Source of all values: a machine-learned model estimating the named method's output, not calculations or measurements. Some random noise has been added.

Question: For a defect pair of scandium substituting for molybdenum and hydrogen substituting for sulfur (Sc_{Mo}–H_{S}) in molybdenite (molybdenum(IV) sulfide) (P63/mmc), what is the complex binding energy for neutral pair from neutral constituents (positive if bound) in ML-predicted hybrid DFT (HSE06)? Answer: about 1.0 eV.
Note on a vacancy–Ga defect pair (V_Ti–Ga_Sr) in tetragonal strontium titanate (I4/mcm, No. 140): Eb (positive if bound) for neutral defects with ML-predicted hybrid DFT (HSE06) is 5.7 eV.
At the ML-predicted hybrid DFT (HSE06) level, the binding energy (positive if they attract) (between neutral defects) for an interstitial Cl atom next to a Sn-site vacancy (Cl_i–V_Sn) in α-SnO (P4/nmm, tetragonal) is about 1.2 eV.
The ML-predicted hybrid DFT (HSE06) prediction for the binding energy Eb (neutral defects, positive means attraction) of a Bi–B defect pair (Bi_{P}–B_{i}) in InP is 0.30 eV.
In the case of the complex formed by W replacing Si and interstitial F in Si2N2O (Cmc21, #36), the binding energy (positive if they attract) (between neutral defects) from ML-predicted hybrid DFT (HSE06) is about 3.8 eV.
For Br replacing As paired with Au replacing Ga in CuAu-type InGaAs<sub>2</sub> (an ordered alloy), we find the ML-predicted hybrid DFT (HSE06) binding energy (positive if they attract) (between neutral defects) to be 1.77 eV.
Question: For Sb on O's site next to Y on Si's site in α-quartz SiO2 (P3221), what is the binding energy (positive if they attract) (between neutral defects) in ML-predicted hybrid DFT (HSE06)? Answer: 3.6 eV.
The binding energy (positive if they attract) (between neutral defects) obtained with ML-predicted hybrid DFT (HSE06) for a H-for-S substitution paired with a Li-for-W substitution in tungstenite (tungsten disulfide) (P6$_{3}$/mmc) is 1.4 eV.
The table lists the ML-predicted hybrid DFT (HSE06) association energy (neutral defects, energy released on pairing) for C_{i}–Se_{O} in cubic yttrium(III) oxide as about 0.4 eV.
The ML-predicted hybrid DFT (HSE06) association energy (energy released on pairing, with all species neutral) for the nearest-neighbour configuration of Mg on the Mo sublattice and an extra Ti atom on the monolayer in MoSe2 monolayer is about 2.4 eV.
